# Machine-learning estimates

single-layer PdS$_2$ contacted by VN(100)
functional: ML-r²SCAN+rVV10 with HSE06 band edges
remark: this method failed a lab check
electron barrier: 0.43 eV

monolayer SnS on NbSe2
functional: ML-r²SCAN+rVV10 with HSE06 band edges
remark: this method failed a lab check
electron barrier: 1.87 eV

single-layer antimonene contacted by IrO$_2$(110)
functional: ML-r²SCAN+rVV10 with HSE06 band edges
remark: this method failed a lab check
electron barrier: 0.81 eV

single-layer ZrNCl contacted by CuZn(110)
functional: ML-r²SCAN+rVV10 with HSE06 band edges
remark: this method failed a lab check
electron barrier: 0.26 eV

single-layer arsenene contacted by Ta(110)
functional: ML-r²SCAN+rVV10 with HSE06 band edges
remark: this method failed a lab check
electron barrier: 0.96 eV

single-layer BiOI contacted by Ag(111)
functional: ML-r²SCAN+rVV10 with HSE06 band edges
remark: this method failed a lab check
electron barrier: -0.57 eV

single-layer PdSe$_2$ contacted by ZrSiS
functional: ML-r²SCAN+rVV10 with HSE06 band edges
remark: this method failed a lab check
electron barrier: 1.10 eV

single-layer HfS$_2$ contacted by PdTe$_2$
functional: ML-r²SCAN+rVV10 with HSE06 band edges
remark: this method failed a lab check
electron barrier: 0.29 eV

single-layer ZrSe$_2$ contacted by VN(100)
functional: ML-r²SCAN+rVV10 with HSE06 band edges
remark: this method failed a lab check
electron barrier: 0.24 eV

single-layer WSe$_2$ contacted by Mo(110)
functional: ML-r²SCAN+rVV10 with HSE06 band edges
remark: this method failed a lab check
electron barrier: 0.74 eV

single-layer WSSe (S side down) contacted by Ni(100)
functional: ML-r²SCAN+rVV10 with HSE06 band edges
remark: this method failed a lab check
electron barrier: 0.70 eV

single-layer ZrS$_2$ contacted by NbSe$_2$
functional: ML-r²SCAN+rVV10 with HSE06 band edges
remark: this method failed a lab check
electron barrier: 0.69 eV

single-layer SnSe$_2$ contacted by NiAl(110)
functional: ML-r²SCAN+rVV10 with HSE06 band edges
remark: this method failed a lab check
electron barrier: 0.36 eV

single-layer HfS$_2$ contacted by Ir(111)
functional: ML-r²SCAN+rVV10 with HSE06 band edges
remark: this method failed a lab check
electron barrier: 0.58 eV

single-layer SnSe contacted by HfSiS
functional: ML-r²SCAN+rVV10 with HSE06 band edges
remark: this method failed a lab check
electron barrier: 1.30 eV

single-layer WSe$_2$ contacted by TiSe$_2$
functional: ML-r²SCAN+rVV10 with HSE06 band edges
remark: this method failed a lab check
electron barrier: 1.80 eV

monolayer GeSe on ZrSiS
functional: ML-r²SCAN+rVV10 with HSE06 band edges
remark: this method failed a lab check
electron barrier: 1.45 eV

monolayer arsenene on Pd(111)
functional: ML-r²SCAN+rVV10 with HSE06 band edges
remark: this method failed a lab check
electron barrier: 0.99 eV

single-layer Bi$_2$Te$_3$ contacted by Sb(01$\bar{1}$2)
functional: ML-r²SCAN+rVV10 with HSE06 band edges
remark: this method failed a lab check
electron barrier: -0.62 eV

single-layer PdS$_2$ contacted by Mo(111)
functional: ML-r²SCAN+rVV10 with HSE06 band edges
remark: this method failed a lab check
electron barrier: 1.27 eV

single-layer GaTe contacted by VN(100)
functional: ML-r²SCAN+rVV10 with HSE06 band edges
remark: this method failed a lab check
electron barrier: 0.41 eV

single-layer ZrSe$_3$ contacted by HfSiS
functional: ML-r²SCAN+rVV10 with HSE06 band edges
remark: this method failed a lab check
electron barrier: 0.37 eV

monolayer Bi2Se3 on NiTe2
functional: ML-r²SCAN+rVV10 with HSE06 band edges
remark: this method failed a lab check
electron barrier: -0.62 eV